The numbers that follow are not calculations or measurements: all are machine-learned estimates of what the specified method would give. Some random noise has been added.

The ML-predicted HSE06 prediction for the complex binding energy (sum of the two neutral formation energies minus that of the neutral pair) of a single Cl interstitial taken up by a vacancy on the O sublattice in ZrO2 (P21/c) is 6.7 eV.
In this work, the neutral-state binding energy for the 1NN complex of one Ni atom in place of a host Zr atom with a single Mn interstitial in zircon, ZrSiO4 at the ML-predicted HSE06 level is 7.0 eV.
The ML-predicted HSE06 data give the pair stabilization energy (energy saved by combining two neutral defects into a neutral complex) for the Mn interstitial and an extra Ag atom between lattice sites side by side in wurtzite GaN as 1.1 eV.
Within ML-predicted HSE06, the pair binding strength (energy by which the neutral pair lies below its separate neutral constituents) for a single Al interstitial and interstitial Zn on neighbouring sites in bulk 2H-WS2 comes to 0.5 eV.
The ML-predicted HSE06 prediction for the neutral binding energy (referenced to the two isolated neutral defects, positive if pairing is favoured) of the first-neighbour pair formed by substitutional Pt on the B site and Sr occupying one B site in BAs (F-43m) is 0.3 eV.
The pairing energy (isolated neutral defects minus neutral pair, positive if bound) that ML-predicted HSE06 assigns to P on the Zn sublattice next to one Hf atom in an interstitial position in wurtzite ZnO is 2.01 eV.
When one P atom in place of a host C atom next to W on the Si sublattice in 4H-SiC (remark: all defects neutral) is treated with ML-predicted HSE06, the pairwise binding energy is 2.6 eV.
For the 1NN complex of a single Li atom replacing Zn with Pd at an interstitial site in wurtzite ZnO (remark: all defects neutral), the pairwise binding energy expected from ML-predicted HSE06 is about 3.2 eV.
The pair binding strength (energy by which the neutral pair lies below its separate neutral constituents) that ML-predicted HSE06 assigns to the 1NN complex of the Nb interstitial with the Na_i defect in cubic BN is 3.4 eV.
Note that the ML-predicted HSE06 neutral-state binding energy for the nearest-neighbour pair of an interstitial Ta atom and F occupying one S site in zinc-blende ZnS is 1.8 eV.
The short answer is that the ML-predicted HSE06 neutral binding energy (referenced to the two isolated neutral defects, positive if pairing is favoured) for SnO2 containing the N_O substitutional defect and Cr occupying one Sn site as nearest neighbours is about 1.69 eV.
The defect-defect binding energy obtained with ML-predicted HSE06 for a single B interstitial in the first coordination shell of Ba on the B sublattice in bulk hexagonal BN (remark: all defects neutral) is 9.6 eV.
With ML-predicted HSE06, the pairing energy (isolated neutral defects minus neutral pair, positive if bound) for a complex of As substituting for O and Mg at a site normally held by Ga at nearest-neighbour separation in Ga2O3 is 0.5 eV.
Applied to Si on the Ge sublattice and a single H interstitial on neighbouring sites in GeO2 (P3121), ML-predicted HSE06 gives the binding energy (drop in energy from two distant neutral defects to one neutral pair) as about 0.88 eV.
If ML-predicted HSE06 is used for an extra Mn atom between lattice sites in the first coordination shell of an interstitial vanadium atom in β-Si3N4, the resulting neutral-state binding energy is 2.2 eV.
Entry for a defect pair in crystalline InGaZnO4, with Ga and Zn ordered in rows with a vacancy on the Zn sublattice next to Re on the In sublattice: ML-predicted HSE06 binding energy (energy released when two neutral defects form a neutral pair) = 2.01 eV.
According to ML-predicted HSE06, the pair binding strength (energy by which the neutral pair lies below its separate neutral constituents) for the first-neighbour pair formed by C at a site normally held by Se and one W atom adsorbed on the sheet in monolayer MoSe2 equals about 0.8 eV.
